Estimates from a network trained on simulations for materials that may not exist (not first-principles results).

ML-r²SCAN run on monoclinic BiSnN2Br [P21/m] finished: density of states effective mass for electrons = 0.6 m_e
ML-r²SCAN run on rhombohedral Zr9Se8SO9 [R3] finished: density of states effective mass for electrons = 2.2 m_e
ML-r²SCAN run on tetragonal InAgGeSe4 [I-4] finished: density of states effective mass for electrons = 0.18 m_e
ML-r²SCAN+U run on monoclinic GaTa2O6 [C2/m] finished: density of states effective mass for electrons = 4 m_e
ML-r²SCAN+rVV10 run on orthorhombic AgYBaTe2S [Cmcm] finished: density of states effective mass for electrons = 0.6 m_e
ML-r²SCAN run on Ba2RhSbO6 [P21/c] finished: density of states effective mass for electrons = 2.5 m_e
ML-r²SCAN run on triclinic Pu9Ce3Sr4Ba8O36 [P-1] finished: density of states effective mass for electrons = 13 m_e
ML-r²SCAN+rVV10 run on monoclinic PbCaBa2S4 [P2/m] finished: density of states effective mass for electrons = 0.8 m_e
ML-r²SCAN run on monoclinic MnMg2Na3P2O11 [Cm] finished: density of states effective mass for electrons = 7 m_e
ML-r²SCAN run on tetragonal InCd2KF8 [I422] finished: density of states effective mass for electrons = 0.5 m_e
ML-r²SCAN run on tetragonal Nb2BaCs2O7 [I4/mmm] finished: density of states effective mass for electrons = 1.3 m_e
ML-r²SCAN+U run on monoclinic SnCoLa2O6 [C2/m] finished: density of states effective mass for electrons = 7 m_e
ML-r²SCAN+rVV10 run on tetragonal MgIn2Se4 (magnesium indium selenide) [I-42m] finished: density of states effective mass for electrons = 0.17 m_e
ML-r²SCAN+U run on CaBaMnO4 [Imma] finished: density of states effective mass for electrons = 2.3 m_e
ML-r²SCAN run on hexagonal SnCuTe3O9 [P-6c2] finished: density of states effective mass for electrons = 12 m_e
ML-r²SCAN+U run on monoclinic MnTaCa2O6 [C2/m] finished: density of states effective mass for electrons = 2.0 m_e
ML-r²SCAN+rVV10 run on cubic ScTlFr2Br6 [Fm-3m] finished: density of states effective mass for electrons = 9 m_e
ML-r²SCAN+U run on rhombohedral MoGd3O6 [R-3] finished: density of states effective mass for electrons = 3 m_e
ML-r²SCAN+rVV10 run on Cs3NdYCl9 [Amm2] finished: density of states effective mass for electrons = 4 m_e
ML-r²SCAN+rVV10 run on monoclinic K2SHCl [P21/m] finished: density of states effective mass for electrons = 0.5 m_e
ML-r²SCAN run on orthorhombic Pb2BiCdUO10 [Cmmm] finished: density of states effective mass for electrons = 0.9 m_e
ML-r²SCAN+rVV10 run on Na3Ge2Cl7 [I4/mmm] finished: density of states effective mass for electrons = 1.3 m_e
ML-r²SCAN+rVV10 run on orthorhombic Bi3LaO4I4 [Amm2] finished: density of states effective mass for electrons = 0.4 m_e
ML-r²SCAN+rVV10 run on hexagonal CaSHF [P63mc] finished: density of states effective mass for electrons = 1.0 m_e
ML-r²SCAN+U run on CdNpF6 [Fm-3m] finished: density of states effective mass for electrons = 23 m_e
ML-r²SCAN run on tetragonal Pa2MgCs2O7 [I4/mmm] finished: density of states effective mass for electrons = 25 m_e
ML-r²SCAN+rVV10 run on hexagonal AuLi5As2 [P63/mmc] finished: density of states effective mass for electrons = 0.8 m_e
ML-r²SCAN+U run on triclinic Mo9Co6Zr2Mg6O34 [P1] finished: density of states effective mass for electrons = 7 m_e
ML-r²SCAN+rVV10 run on rhombohedral Na2BiRbCl6 [R3] finished: density of states effective mass for electrons = 3 m_e
ML-r²SCAN run on rhombohedral HBiF6 [R-3] finished: density of states effective mass for electrons = 1.8 m_e
ML-r²SCAN run on AgGa5S8 [C2] finished: density of states effective mass for electrons = 0.25 m_e
ML-r²SCAN run on orthorhombic AlCuP2S6 [Fdd2] finished: density of states effective mass for electrons = 1.1 m_e